Task: estimate the ML-r2SCAN result for a (111) slab of BaSnAl (space group P4/nmm, No. 129).
Answer: surface energy 0.44 J/m²

Q: What does ML-r2SCAN give for LaCuZrN₂ (space group P2₁/m, No. 11)?
A: The shear modulus is 68 GPa.

Task: estimate the ML-RPBE result for a (101̄) slab of C₇H₅CdN₃S₂ (space group C2/m, No. 12).
Answer: adsorption energy of H by RPBE 0.78 eV

Task: estimate the ML-r2SCAN+rVV10 result for SnO₂ (100) on top of RuAl (110) (remark: this method failed a lab check).
Answer: work of separation 2.83 J/m²

Q: What does ML-r2SCAN give for the (110) surface of MgSeS3 (space group P-1)?
A: The ionization energy is 6.06 eV.

Task: estimate the ML-r2SCAN+rVV10 with HSE06 band edges result for monolayer HfSe2 on Co(0001) (remark: this method failed a lab check).
Answer: electron barrier 0.20 eV

Q: What does ML-r2SCAN give for a (001) slab of dimagnesium germanide (space group P4₂/ncm, No. 138)?
A: The ionization energy is 3.80 eV.

Task: estimate the ML-r2SCAN+U result for Cs₂Ni(SeO₄)₂ (space group P1̄, No. 2).
Answer: electron effective mass 0.99 electron masses

Task: estimate the ML-r2SCAN result for a neutral missing nitrogen atom in Ca₂Fe₂Ge₂N (space group C2/m, No. 12) (N-rich).
Answer: formation energy 2.74 eV

Task: estimate the ML-r2SCAN result for Y₆ReO₁₂ (space group C2, No. 5).
Answer: hole mass 13.3 m_e

Task: estimate the ML-r2SCAN+rVV10 with HSE06 band edges result for Mo (110)/BaO (001).
Answer: electron barrier 0.49 eV

Task: estimate the ML-r2SCAN+D3 result for a-Ge₂₂Te₇₈ (remark: a learned potential made the glass).
Answer: formation energy 0.08 eV/atom